Calculated results with some random noise added

approximate HSE06 gives one Al atom in place of a host Mg atom directly beside Sc occupying one Mg site in rock-salt MgO a binding energy (positive if they attract) (Al_Mg(+1) + Sc_Mg(+1) → Al_Mg–Sc_Mg(+2)) of -0.31 eV.
approximate HSE06 predicts that the Be_Ga-Zn_Ga complex in β-Ga2O3 has a thermodynamic 0/-1 level above the valence band of 1.66 eV.
approximate HSE06 gives a complex of a Sc_Hf substitution and Ta in place of one Hf atom in HfO2 (Pca21) a fixed-charge binding energy (q = -1) of -0.48 eV.
approximate HSE06 gives Sn on In's site next to a vacancy of O in c-In2O3 a complex binding energy with E_F at the conduction band's bottom of -0.03 eV.
approximate HSE06 gives the Mg_Hf-Ta_Hf complex in HfZrO4 (Pc) (an ordered alloy) (remark: the host may rearrange around Mg_Hf–Ta_Hf(+1)) a ε(+1/0) above the valence band maximum of 0.89 eV.
approximate HSE06 gives S on the C sublattice in the first coordination shell of a single Si atom replacing C in 4H-SiC a binding energy (positive if they attract) (Fermi level at the valence band's top) of -0.33 eV.
approximate r2SCAN predicts that C interstitial in bcc Mo has a long-range migration barrier (in all three dimensions) of 0.76 eV.
approximate r2SCAN gives Zr migration by the vacancy mechanism in Sc2O3 (Ia-3) (bixbyite, on Sc's site, paired with a vacancy of Sc, charge -2) a migration barrier (in all three dimensions) of 2.75 eV.
approximate HSE06 predicts that N_O + V_O complex in charge state -1 in hafnon, HfSiO4 (remark: At the highest saddle the closed shell isn't the lowest electronic state) has a migration barrier (along [0 1 0]) of 4.11 eV.
approximate HSE06 gives a vacancy of As next to a vacancy of B in zinc-blende BAs (remark: v_As–v_B can rearrange into a lower defect; v_As(+1) can rearrange into a lower defect) a complex binding energy with E_F at the valence band's top of 1.61 eV.
approximate HSE06 gives Sn on Si's site next to interstitial Na in α-quartz SiO2 a binding energy (positive if they attract) (Sn_Si(-1) + Na_i(+1) → Sn_Si–Na_i(0)) of 1.76 eV.
approximate HSE06 predicts that the Y_Sn-H_i pair in alpha-SnO (P4/nmm) has a binding energy with the Fermi level at the valence band's top of 0.04 eV.
approximate HSE06 predicts that one Y atom in place of a host Al atom adjacent to the Cl_O substitutional defect in α-Al2O3 (R-3c) (remark: the host may rearrange around Cl_O–Y_Al(-1)) has a +1/-1 thermodynamic level (from VBM) of 7.46 eV.
approximate HSE06 gives N on the O site next to a H atom at an interstitial site in zincite (ZnO) (remark: N_O–H_i(+4) may not be converged) a +4/+1 level, VBM-referenced of -0.01 eV.
approximate HSE06 gives the F_O-Hf_Zr complex in monoclinic ZrO2 a pair binding energy at total charge 0 of 0.22 eV.
approximate r2SCAN gives the -1 state of F atom at an interstitial site in InGaZnO4 (P2/m) (ordered crystalline) a diffusion barrier (along [0 1 0]) of 1.42 eV.
approximate HSE06 predicts that Cd on the Ga sublattice and the Cd-on-Ga substitution side by side in wurtzite GaN has a binding energy (positive if they attract) (Cd_Ga(-1) + Cd_Ga(-1) → Cd_Ga–Cd_Ga(-2)) of -0.76 eV.
approximate HSE06 predicts that substitutional phosphorus on the carbon sublattice in diamond has a position of the +1/0 level above the VBM of 4.84 eV.
approximate HSE06 predicts that a single N interstitial with O on the N sublattice as its nearest neighbour in wurtzite AlN (remark: O_N–N_i(-2) has rearranged away from the named sites) has a binding energy (positive if they attract) (Fermi level at the conduction band's bottom) of 3.68 eV.
approximate HSE06 predicts that one C atom in place of a host Ge atom and B substituting for Ge on neighbouring sites in germanium has a binding energy in the neutral charge state of -0.62 eV.
approximate r2SCAN gives Cu on the Zn site paired with a Zn vacancy with charge -2 in ZnTe (zinc-blende, unpaired electrons: 1) (remark: At the lowest form or the saddle a carrier is only weakly bound, and spreads over much of the supercell) a kinetic barrier to long-range diffusion (in all three dimensions) of 1.51 eV.
approximate HSE06 gives S_O with a neighbouring V_O [+2] in hexagonal La2O3 a kinetic barrier to long-range diffusion (within the (0 0 1) plane) of 1.21 eV.
approximate HSE06 predicts that a Mg_Cu substitution in cuprite Cu2O (remark: the host may rearrange around Mg_Cu(-1)) has a 0/-1 ionization level above the VBM of 1.78 eV.
approximate r2SCAN predicts that diffusing Hf interstitials carrying total charge +4 in ZnS (F-43m) (zinc-blende) (remark: In r2SCAN a form with the displaced host atom further from the guest, or the host further rearranged, lies up to 0.3 eV below the lowest compact form) has a kinetic barrier to long-range diffusion (in all three dimensions) of 0.84 eV.